Machine-learning estimates for real and hypothetical materials (not first-principles results)

P6/mmm YSi2(11-20) on I-42m Cu2HgGeS4(001) by ML-r2SCAN+rVV10 (remark: this method failed a lab check) => work of separation 1.02 J/m²
Hg3SiO2F6 (#164) by ML-r²SCAN => electronic permittivity by r2SCAN 3.07
amorphous Ba0.8Zr0.2O1.2 on monolayer MoSe2 by ML-r2SCAN with hybrid band edges (remark: a learned potential made the glass; this method failed a lab check) => electron barrier 2.85 eV
Si0.65625Ge0.34375–GaAs0.875P0.125 heterointerface, (110) orientation, at the in-plane lattice constant of InP by ML-HSE06 with spin–orbit coupling (remark: this method failed a lab check) => electron barrier from the first layer into the second 0.07 eV